Estimated by a model fitted to DFT

{"compound": "monoclinic HfO2", "system": "manganese-silicon pair (Mn_i–Si_Hf)", "method": "surrogate HSE06", "remark": "shallow levels aren't counted", "transition level above valence band (+4/+3) [eV]": 1.47}
{"compound": "diamond cubic Si", "system": "copper-antimony pair (Cu_i–Sb_Si)", "method": "surrogate HSE06", "remark": "shallow levels aren't counted", "transition level above valence band (+2/+1) [eV]": 0.63}
{"compound": "In2O3", "space_group": "Ia-3", "system": "He migration by the interstitial mechanism, bixbyite, charge +2", "method": "surrogate r2SCAN", "migration barrier [eV]": 1.16}
{"compound": "cubic CaF2", "system": "molybdenum-silver pair (Mo_Ca–Ag_Ca)", "method": "ML-HSE06", "binding energy (positive if they attract) (Ag_Ca(-1) + Mo_Ca(0) → Ag_Ca–Mo_Ca(-1)) [eV]": 0.27}